Estimated by a model fitted to DFT

corundum (Al2O3), C–Ag complex (C_{Al}–Ag_{Al}) / ML-predicted HSE06 hybrid DFT / E_bind for (Ag_{Al}–C_{Al})′ from Ag_{Al}′′ + C_{Al}^{•} (energy released on pairing) 1.74 eV
cubic In2O3, Te–B complex (Te_{O}–B_{In}) / ML-estimated HSE06 hybrid DFT / E_bind for (B_{In}–Te_{O})^{×} from B_{In}^{×} + Te_{O}^{×} (energy released on pairing) 1.34 eV
wurtzite GaN in P63mc, hexagonal, vacancy–Mg complex (V_{N}–Mg_{Ga}) / ML-estimated HSE06 hybrid DFT / E_bind for E_F at the CBM (energy released on pairing) 0.83 eV
hexagonal La2O3 in P-3m1, trigonal, Y–Mg complex (Y_{La}–Mg_{La}) / ML-estimated HSE06 hybrid DFT / E_bind for (Mg_{La}–Y_{La})^{•} from Mg_{La}^{•} + Y_{La}^{×} (energy released on pairing) 0.31 eV
HfO2 in Pca21, Zr on Hf's site next to interstitial F / estimated HSE06 hybrid DFT / E_bind for Fermi level at the host's own trapped hole's level (energy released on pairing) 0.02 eV
2H-WSe2 in P63/mmc, Fe on W's site next to Na on W's site / estimated HSE06 hybrid DFT / E_bind for neutral defects (energy released on pairing) 0.64 eV
molybdenite (MoS2) in P63/mmc, hexagonal, Na–C complex (Na_{i}–C_{Mo}) / estimated HSE06 hybrid DFT / E_bind for (C_{Mo}–Na_{i})^{×} from C_{Mo}′ + Na_{i}^{•} (energy released on pairing) 0.83 eV
zinc-blende Si0.5Ge0.5 in F-43m, cubic, W–N complex (W_{Ge}–N_{Si}), an ordered alloy / surrogate HSE06 hybrid DFT / E_bind for (N_{Si}–W_{Ge})^{×} from N_{Si}′ + W_{Ge}^{•} (energy released on pairing) 1.62 eV